crystal	method	remark	ΔE_form [eV/atom]
a-Hf19.4Ti10.5Y4.1O66	ML-r²SCAN+rVV10	a learned potential made the glass	-3.64
WTi metallic glass (atomic ratio W:Ti = 61:39)	ML-r2SCAN meta-GGA	a learned potential made the glass	0.25
amorphous Si72H22Ca6 at 2.195 g/cm³	ML-r²SCAN+rVV10	a learned potential made the glass	0.11
a-Si27.9B7.1Ca2.2O50.8N11.9	ML-r²SCAN+rVV10	a learned potential made the glass	-2.49
amorphous Sn74W15Ge11 oxide	ML-r²SCAN+rVV10	a learned potential made the glass	-1.79
a-Zn23.3Al10.9B6.8W4.6O35.9N18.5	ML-r²SCAN+rVV10	a learned potential made the glass	-1.72
a-B24K17.5Si4.6O53.9	ML-r²SCAN+rVV10	a learned potential made the glass	-2.53
FeZrSi metallic glass (atomic ratio Fe:Zr:Si = 68:8:24)	ML-r2SCAN meta-GGA	a learned potential made the glass	-0.14
amorphous Si59Sr22Ge19 oxide	ML-r²SCAN+rVV10	a learned potential made the glass	-2.82
a-Hf16.2La10.9Ti8.1O64.9	ML-r²SCAN+rVV10	a learned potential made the glass	-3.69
a-Ti17.7Te9.2Ba4.3Sc4.3O64.5	ML-r²SCAN+rVV10	a learned potential made the glass	-2.79
a-LaSeS (atomic ratio La:Se:S = 84:5:11)	ML-r²SCAN+rVV10	a learned potential made the glass	-0.59